{"compound": "Ni4Sb2O9", "space_group": "P-3c1, #165", "method": "ML-r2SCAN+U", "energy change from FM to the most stable non-FM ordering [meV per magnetic atom]": -16}